At the ML-r²SCAN level, Sn9V7 in I4/mmm (remark: without LO-TO splitting) shows a highest Γ-point phonon frequency of 270 cm^-1. At the ML-r²SCAN level, NdRh3Si2(011) in Imma shows a surface energy of 1.93 J/m2. According to ML-revTPSS, CrIrNi2 in I4/mmm has an E_form of -0.06 eV/atom. According to ML-PBEsol, a neutral C vacancy in Ti2TaC2 in P-3m1 (C-rich) has an E_form of 2.56 eV. At the ML-r²SCAN with HSE06 band edges level, Si on the Ga site in AgCd2GaS4 in Pmn2_1 (remark: further charges may be stable) shows a (+/0) CTL above the VBM of 2.20 eV. According to ML-r²SCAN+rVV10 with HSE06 band edges, LaOBr(001) (P4/nmm) contacted by NbSb2(001) (C2/m) (remark: this method failed a lab check) has an Ec − EF at the interface of 0.97 eV. According to ML-r²SCAN, O12S3Y2(10-14) in R-3c (from the bulk band edges) has a VBM depth below vacuum of 7.76 eV. At the ML model of a dielectric-dependent hybrid+SOC level, a BiAl0.25Sc0.75O3/Ba0.5Sr0.5GeO3 heterostructure, pseudomorphic on GdScO3(001) (remark: this method failed a lab check) shows a conduction band offset Ec(Ba0.5Sr0.5GeO3) − Ec(BiAl0.25Sc0.75O3) of -2.44 eV. At the ML-r²SCAN+rVV10 level, a-Al16.5Hf16.5Y5.4O53.7N8 (remark: a learned potential made the glass) shows a dens. of 6.63 g cm⁻³. According to an ML model of the study of adsorption in HSE06 (starting from r²SCAN+rVV10's structures), GeInTe4(010) in Cmc2_1 has a ΔE_ads(CO) at the HSE06 level of 0.03 eV. At the ML-r²SCAN level, Ba in Cu at 750 K shows a free energy of grain boundary segregation of -2.28 eV. According to ML-r²SCAN, Ag16Ga15ScSe24Te8(110) in P1 has a surface energy of 0.32 J/m2.